Estimates, from a fitted model

Table. ML-estimated ionisation potential [eV].
Sr3InAs3 is 3.75
Zr0.33Hf0.67Br3.23 is 5.70
Li0.1Zn0.9Ge0.34In1.66N3 is 5.82
BiI2.85O0.15 is 6.29
La2AlN3 is 3.73
GeH6CNCl3 is 7.31
Zn2Ag2Te3S3 is 5.53
Na11ZrW3N11 is 3.61
GeCl2 is 7.17
IF is 7.48
Cs3Gd6Ge3Sb2Br15 is 5.16
ZrBr2.93Pd0.3 is 5.60
KSrSeF is 5.03
Ge3Al4 (Fd-3m) is 4.88
Mg4N4C (Pnma) is 5.09
Cs1.8Cu0.2S is 2.63